Compound; Space group; Theory; ΔHf [eV per atom]
Au4Al; C2/m; ML-r2SCAN+rVV10; -0.19